{"compound": "Ir2OsW(001) slab", "space_group": "Pmmn, #59", "method": "ML-r2SCAN meta-GGA", "surface energy σ [J m⁻²]": 2.92}